To the reader: each result here is what a machine-learned model estimates the named functional would give, not a calculation or measurement. Some random noise has been added.

As for the Rh(111)/Ta-ended TaN(0001) (tungsten carbide structure) interface after the addition of 3.8 atoms/nm² of H (remark: this method has passed no lab check, and failed one on pairs that react), the relaxed separation work (lower of the values for leaving the impurity on the film or on the substrate) with ML-r2SCAN+rVV10 comes out at 5.4 J/m².
For a system consisting of In(101) bonded to ZrO2(101) (tetragonal zirconia structure) with Zr at an areal density of 2.6 nm^-2 in between (remark: not checked against measurements), the ML-r2SCAN relaxed adhesion energy (work per area to split the interface, minimized over which surface keeps the impurity) is 0.8 J/m2.
In this work, the relaxed separation work for Ru(0001) deposited over a sheet density of 8.8e14 H atoms per cm² on Ga-ended Ti2GaC(0001) (211 MAX structure) (remark: not checked against measurements) at the ML-r2SCAN level is about 2.5 J/m2.
The table lists the ML-r2SCAN+rVV10 relaxed separation work for the Rh(111)/Pt-ended PtCoO2(0001) (delafossite structure) boundary decorated with Zr at a coverage of 1/4 ML (remark: this method has passed no lab check, and failed one on pairs that react) as 4.5 J/m².
The ML-r2SCAN data give the relaxed separation work (lower of the values for leaving the impurity on the film or on the substrate) for Ru(0001) bonded to rutile-type TiO2(110) with an amount of S equivalent to 0.58 ML in between (remark: not checked against measurements) as about 0.21 J/m2.
Modelling Ag(111)/Al2O3(0001) (corundum structure) with N at 0.26 monolayer coverage between film and substrate (remark: not checked against measurements) with ML-r2SCAN, one finds that the relaxed work of adhesion is 0.1 J/m².
We consider Ag(111) in contact with B-ended aluminium diboride-type VB2(0001) across an interface containing an amount of H equivalent to 1.00 ML (remark: this method has passed no lab check, and failed one on pairs that react), for which the ML-r2SCAN+rVV10 separation energy per unit area (after relaxation, impurity kept on the side that minimizes the energy) is 0.7 J/m2.
The ML-r2SCAN number for the relaxed separation work (lower of the values for leaving the impurity on the film or on the substrate) of the Zn(0001)/Ti-ended Ti2AlC(0001) (211 MAX structure) junction incorporating S impurities at 1.2e15 cm⁻² (remark: not checked against measurements) is about 0.6 J/m2.
In ML-r2SCAN, the relaxed film-substrate work of separation associated with Cr(110) on β-silicon nitride-type Si3N4(10-10) with 7.3e14 B atoms per square centimetre where the two meet (remark: not checked against measurements) is 2.83 J/m2.
In ML-r2SCAN, the relaxed interfacial work of separation associated with Sb(0001) bonded to CoSi(001) (FeSi structure) with a sheet density of 9.4e14 C atoms per cm² in between (remark: not checked against measurements) is 0.4 J/m².
Entry for Au(001) on Ta2B(101) (CuAl2 structure) with N at a dose of 3.1e14 cm^-2 trapped beneath the film (remark: this method has passed no lab check, and failed one on pairs that react): ML-r2SCAN+rVV10 work of separation = about 2.4 J/m2.
For a system consisting of the interface between Ni(001) and rutile-type TiO2(110) containing B at a coverage of 0.38 ML (remark: this method failed a lab check: a work of adhesion's change between two substrates), the ML-r2SCAN+rVV10 relaxed adhesion energy (work per area to split the interface, minimized over which surface keeps the impurity) is 1.71 J/m2.
The ML-r2SCAN value of the relaxed work of separation (impurity left on the energetically preferred surface) for the TiAl(101)/baddeleyite-type HfO2(-111) junction incorporating a sheet density of 1.4e15 N atoms per cm² (remark: not checked against measurements) is 1.4 J/m2.
Question: For Ru(0001) on fluorite-type CdF2(111) with Al impurities at 8.0e14 cm⁻² where the two meet (remark: this method failed a lab check: a work of adhesion's change between two substrates), what is the interfacial work of separation in ML-r2SCAN+rVV10? Answer: about 1.9 J/m².
The ML-r2SCAN prediction for the relaxed separation work of Cu(111)/Nb-ended aluminium diboride-type NbB2(0001) with 4.0e14 Cr atoms per square centimetre between film and substrate (remark: not checked against measurements) is 3.0 J/m2.
If you need the interfacial work of separation for the interface between TiN(001) and Nb2O5(111) (B-type pentoxide structure) containing B at an areal density of 11.9 nm^-2 (remark: this method failed a lab check: a work of adhesion's change between two substrates), ML-r2SCAN+rVV10 gives 1.3 J/m².
Checked the ML-r2SCAN relaxed film-substrate work of separation for the W(110)/B-ended HfB2(0001) (aluminium diboride structure) stack with 14.1 atoms of C per square nanometre between the layers (remark: not checked against measurements) and got 2.1 J/m2.
